Please note that all values here are machine-learned estimates of the indicated method's results, not actual calculations or measurements. Some random noise has been added.

For an extra titanium atom between lattice sites at the interface between a-Sc₂O₃ and Si₃Ge(001) (remark: an idealized interface; a learned potential made the glass), we find the estimated r2SCAN segregation energy (dopant energy at the best interface site minus that inside the semiconductor) to be about -2.18 eV.
Within estimated r2SCAN, the best-site segregation energy for an interstitial sodium atom at the interface of Hf₅Ge₃ on Si(110) (remark: an idealized interface) comes to about -2.5 eV.
Method: estimated r2SCAN; property: segregation energy (best interface site versus semiconductor bulk, negative values favour pile-up); structure: platinum at an interstitial site placed at the ZrSi₂-on-SiGe(110) interface (remark: an idealized interface); value: about -2.7 eV.
The estimated r2SCAN value of the segregation energy for substitutional magnesium at the junction of Re (hcp) and Si(110) (remark: an idealized interface) is -2.8 eV.
Within estimated r2SCAN, the segregation energy (negative when the best interface site is more stable than a site inside the semiconductor) for the cobalt interstitial located at the Si(001)/ScRh₃ boundary (remark: an idealized interface) comes to -2.01 eV.
Estimated dopant segregation energy (positive if the dopant prefers the semiconductor interior to every interface site) for the tin-on-Si substitution at the interface of SiGe(001) with an overlayer of a-Al₀.₆Hf₀.₄O₁.₇ (remark: an idealized interface; a learned potential made the glass) (estimated r2SCAN): about 0.00 eV.
Next is a substitutional silicon atom located at the Ge(001)/Er₅Si₃ boundary (remark: an idealized interface), where estimated r2SCAN puts the segregation energy at 0.1 eV.
What does estimated r2SCAN give for the minimum segregation energy (interface minus semiconductor interior, at the most favourable site) of the Au_i defect at an interface site in the V₃Si (A15)/Ge(001) stack (remark: an idealized interface)? about -2.52 eV.
Note that the estimated r2SCAN solute segregation energy (energy with the dopant at its preferred interface site less that with it in the semiconductor) for indium on a host lattice site placed at the Rh₂Si-on-Si(111) interface (remark: an idealized interface) is about -1.2 eV.
The estimated r2SCAN prediction for the segregation energy (minimum dopant energy over interface sites minus its energy within the semiconductor) of one carbon atom in place of a host Si atom at the ScPt₃ (relaxed from COD 1523300)/Si(001) interface (remark: an idealized interface) is -0.67 eV.
The estimated r2SCAN data give the segregation energy (minimum dopant energy over interface sites minus its energy within the semiconductor) for an interface between ScB₂ and Ge(001) containing a single iron interstitial (remark: an idealized interface) as -3.1 eV.
In the estimated r2SCAN description of Ga on SiGe(001) with zirconium at an interstitial site at the interface (remark: an idealized interface), the segregation energy per atom (most stable interface position minus a position inside the semiconductor) is -2.3 eV.
Q: What is the estimated r2SCAN best-site segregation energy for the TaS₂/Si(001) interface with the W_i defect (remark: an idealized interface)? A: -2.09 eV.
[estimated r2SCAN] The minimum segregation energy (interface minus semiconductor interior, at the most favourable site) for an interstitial sodium atom at the buried interface of YRh₂-covered Si(001) (remark: an idealized interface) is -1.18 eV.
